Estimates from a network trained on simulations for possibly hypothetical materials (not calculations)

Compound & Space group & System & Method & Remark & Result \\
\hline
Sr$_4$Al$_6$In$_2$P$_6$SeN$_{20}$ & I$\bar{4}$3m, #217 & (100) surface plane, from the bulk band edges & ML-DFT (r2SCAN) & - & valence band maximum below the vacuum level 5.1 eV \\
HgFePuO$_6$ & P$\bar{3}$1c, #163 & (0001) surface plane & ML-r²SCAN+U & - & valence band maximum below the vacuum level 7.1 eV \\
NdSc$_6$Ge$_3$N$_{11}$ & P1, #1 & - & ML-DFT (r2SCAN) & - & shear modulus 85 GPa \\
La(CN$_2$)I & P2$_1$/m, #11 & - & ML-hybrid DFT (HSE06) & - & ε$_{inf}$ 4.6 \\
NaRu3O8 & P-3m1 & (10-10) surface & ML-DFT (r2SCAN) & - & E$_{vac}$ − E$_F$ 5.9 eV \\
SrSc$_2$Nb$_2$WO$_{12}$ & P2$_1$/c, #14 & - & ML-DFT (r2SCAN) & - & bulk modulus K 127 GPa \\
F-43m GaAs(110) on Cmcm SnSe(010) & - & - & ML-r²SCAN+rVV10 with HSE06 band edges & - & valence band offset of the film with respect to the substrate -0.3 eV \\
PtAg2 & Immm & - & ML-DFT (PBEsol) & - & ρ(300 K) 3.1 uOhm cm \\
MgCd$_2$CaTe$_4$ & I$\bar{4}$, #82 & - & ML-r²SCAN+rVV10 & - & average LTC at room temperature excluding isotope scattering, from r2SCAN Boltzmann transport calculations 1.5 W/m·K \\
SiMgAlYO$_x$N$_y$ glass (Si:Mg:Al:Y = 52:39:6:3, O:N = 85:15) & - & - & ML-hybrid DFT (HSE06) & a learned potential made the glass & estimated electronic band gap taking tail states into account 4.6 eV \\
SiCaO$_x$N$_y$ glass (Si:Ca = 66:34, O:N = 89:11) & - & - & ML-r²SCAN+rVV10 & a learned potential made the glass & mass per unit volume 2.7 g/cc \\
β-In0.25Ga1.75Te3/β-In0.25Ga1.75O3 on β-AlIn0.25Ga0.75O3(−201) & - & - & an ML model of a dielectric-dependent hybrid + spin-orbit coupling & this method failed a lab check & conduction band offset of the second layer with respect to the first layer 0.2 eV \\
Sn3DyAsO6 & R-3c & - & ML-DFT (r2SCAN) & without LO-TO splitting & highest Γ-point phonon frequency 677 cm^-1 \\
P(010) deposited on Lu$_2$O$_3$(110) & - & - & ML-r²SCAN+rVV10 with HSE06 band edges & - & valence band offset of the film with respect to the substrate 2.1 eV \\
CuSi$_2$N$_3$ & Cc, #9 & - & ML-DFT (r2SCAN) & - & ε(0) 10 \\
amorphous Ge17Sb8Ga10Se65 & - & - & ML-r²SCAN+D3 & a learned potential made the glass & formation energy per atom (ΔE$_f$) -0.3 eV per atom \\
HfO$_2$ with a crystalline NiTiN$_2$ metal gate & - & - & ML-DFT (r2SCAN) & a learned potential made the glass & rigid work of separation 1.8 J m⁻² \\
film of BiNbO$_4$(010) on GaPO$_4$(0001), coincidence cell 2 & - & - & ML-r²SCAN+rVV10 & this method failed a lab check & work of separation 1.7 J m⁻² \\
CsLu$_3$O$_5$ & P2$_1$2$_1$2$_1$, #19 & (011) surface plane, from the bulk band edges & ML-hybrid DFT (HSE06) & - & valence band maximum below the vacuum level 5.1 eV \\
amorphous Si55Y31Ta14 oxide & - & - & an ML model of a learned potential & - & density (d) 4.0 g/cc \\
NaEuBr$_4$ & I4$_1$/a, #88 & - & ML-hybrid DFT (HSE06) & - & estimated E$_g$ 1.1 eV \\
Ge$_{34}$Sb$_{36}$Te$_{30}$ glass & - & - & ML-r²SCAN+rVV10 & a learned potential made the glass & formation energy per atom (E$_{form}$) 0.1 eV per atom \\
amorphous SiO2/HfO2 with an oxide layer of Mo, at 3.6×10¹⁴ cations/cm² & - & - & ML-DFT (r2SCAN) & a learned potential made the glass; this method failed a lab check; the HfO2 is largely crystalline & V$_t$ shift -0.25 V \\
Zn$_{0.75}$Ge$_{0.17}$Sn$_{0.08}$O$_{1.25}$ glass & - & - & ML-DFT (r2SCAN) & a learned potential made the glass & ε$_s$ 12 \\
K$_4$Sc$_2$Nb$_2$SnTe$_{10}$ & P$\bar{1}$, #2 & 300 K & ML-r²SCAN+rVV10 & - & κ$_{lat}$ without phonon-isotope scattering 0.8 W/m·K \\
Gd$_2$GeSb$_8$O$_{16}$ & P2$_1$/c, #14 & neutral vacant Ge site (Va$_\text{Ge}$), Ge-rich growth conditions & ML-DFT (r2SCAN) & - & ΔE$_f$ 6.1 eV \\
MgAlCO$_4$ & I$\bar{4}$, #82 & - & ML-DFT (r2SCAN) & - & formation energy from the elements -2.3 eV per atom \\
ordered Cs$_2$CoSe$_{1.75}$S$_{0.25}$ & Ibam, #72 & - & ML-r²SCAN+rVV10 and HSE06 & - & ε$_{inf}$ 4.2 \\
FrPdF$_6$ & R$\bar{3}$m, #166 & - & ML-DFT (r2SCAN) & - & estimated E$_g$ 0.0 eV \\
MgNi$_6$Ga$_6$ & Immm, #71 & - & ML-DFT (r2SCAN) & - & formation energy from the elements -0.4 eV per atom \\
LaY$_2$Ni & Pnma, #62 & - & ML-DFT (r2SCAN) & - & estimated E$_g$ 0.0 eV \\
Zr$_2$TiN & P6$_3$/mmc, #194 & (10$\bar{1}$1) surface plane & an ML model of the study of adsorption in HSE06 (starting from r²SCAN's structures) & - & HSE06 adsorption energy of O -3.7 eV \\